Estimates for ideal, clean interfaces

Formula & Functional & Remark & Work of separation (WoS) [J m-2] \\
\hline
NiTe$_2$(0001) on NiPS$_3$(001) & estimated r2SCAN+rVV10 & this method failed a lab check: work of separation & 0.31 \\
R-3m Ti5Al2C3(0001) on Pm-3m PdCu3(100) & estimated r2SCAN+rVV10 & - & 4.59 \\
tetragonal BaTiO$_3$(100) on BaTe$_3$(001) & estimated r2SCAN+rVV10 & - & 0.36 \\
TiAl(110) on CdCl$_2$(0001) & estimated r2SCAN+rVV10 & this method failed a lab check: work of separation & 0.31 \\
CoSi$_2$(111) on LuS(100) & estimated r2SCAN+rVV10 & - & 1.98 \\
Tl(10$\bar{1}$0) on Ni$_3$C(11$\bar{2}$3) & estimated r2SCAN+rVV10 & - & 2.08 \\
Fm-3m Ca(100) on Fm-3m AgCl(100) & estimated r2SCAN+rVV10 & this method failed a lab check: work of separation & 1.79 \\
Pm-3n Nb3Ge(110) on Fm-3m Pd(111) & estimated r2SCAN+rVV10 & - & 5.14 \\